Rough figures, taken from calculations and perturbed at random

We ran approximate HSE06 on the Si_Y substitutional defect immediately neighbouring a single H interstitial in bixbyite Y2O3 (remark: Si_Y–H_i(-2) has rearranged away from the named sites) and found that its 0/-2 level, VBM-referenced is 4.82 eV.
When one Y atom in place of a host Al atom as a nearest neighbour of Ca substituting for Al in wurtzite AlN is calculated with approximate HSE06, the 0/-1 charge-state transition energy above the VBM is 1.33 eV.
We ran approximate HSE06 on a C atom occupying an O site in monoclinic HfO2 and found that its thermodynamic +4/+3 level above the valence band is 2.5 eV.
When the H_i-H_i complex in hexagonal GaN is calculated with approximate HSE06, the ε(+2/0) referenced to the valence band edge is 1.94 eV.
When the P_Si-Y_Hf pair in hafnon, HfSiO4 is calculated with approximate HSE06, the +1/0 level relative to the VBM is -0.49 eV.
When C on Al's site next to La on Al's site in α-Al2O3 is calculated with approximate HSE06 (remark: C_Al–La_Al(+3) may not be converged; the host may rearrange around C_Al–La_Al(+3)), the thermodynamic +3/+2 level above the valence band is 0.61 eV.
We ran approximate HSE06 on a silicon atom occupying an aluminum site paired with an aluminum vacancy in zinc-blende AlAs (space group F-43m) (remark: Si_Al–v_Al can rearrange into a lower defect) and found that its 0/-1 thermodynamic level (from VBM) is 0.52 eV.
When Y on the Hf site beside Ta in place of one Hf atom in Hf0.5Zr0.5O2 in hafnia's polar orthorhombic form, with Hf and Zr in alternate (001) planes is calculated with approximate HSE06, the energy of the 0/-1 transition above the valence band top is 4.42 eV.
When an Al_Si substitution next to substitutional silicon on the carbon sublattice in 4H-SiC is calculated with approximate HSE06 (remark: Al_Si–Si_C(+5) may not be converged; Al_Si–Si_C(+4) may not be converged), the thermodynamic charge transition level (+5/+4) from the valence band is -0.03 eV.
We ran approximate HSE06 on the La vacancy as a nearest neighbour of substitutional F on the O site in hexagonal La2O3 (remark: F_O–v_La can rearrange into a lower defect) and found that its thermodynamic charge transition level (-2/-3) from the valence band is 4.96 eV.
We ran approximate HSE06 on the 1NN complex of the O-on-N substitution with O at a site normally held by N in β-Si3N4 (space group P63/m) and found that its thermodynamic +2/0 level above the valence band is 3.02 eV.
We ran approximate HSE06 on a complex of Mg replacing a Si atom and substitutional Mg on the Si sublattice in alpha-quartz SiO2 (remark: Mg_Si–Mg_Si(-3) may not be converged; Mg_Si–Mg_Si can rearrange into a lower defect) and found that its position of the -2/-3 level above the VBM is 4.67 eV.
We ran approximate HSE06 on an oxygen atom at an interstitial site beside interstitial hydrogen in crystalline InGaZnO4, with Ga and Zn ordered in rows and found that its transition level above valence band (+1/-1) is 2.11 eV.
We ran approximate HSE06 on an interstitial H atom with the H interstitial as its nearest neighbour in periclase (MgO) and found that its transition level for +2/0 relative to the VBM is 3.57 eV.
When Ag on Zn's site next to interstitial H in zinc-blende ZnS is calculated with approximate HSE06, the location of ε(+1/0) above the valence band edge is 0.04 eV.
When the Be_Ga-V_O complex in beta-Ga2O3 (space group C2/m) is calculated with approximate HSE06, the +1/-1 level, VBM-referenced is 3.23 eV.